Estimated by a model fitted to DFT

Within surrogate hybrid DFT (HSE06), an interstitial vanadium atom adjacent to a Sb-on-Si substitution in 3C-carborundum [F-43m, No. 216] is found to have a binding energy of the complex (Sb_Si• + vanadium_i• -> (Sb_Si–vanadium_i)••, positive means attraction) of -0.32 eV. S at a site normally held by O directly beside substitutional Ga on the Sn site in litharge-type SnO was studied in ML-estimated HSE06, where its binding energy (positive if they attract) (Fermi level at the valence band's top) equals 0.3 eV.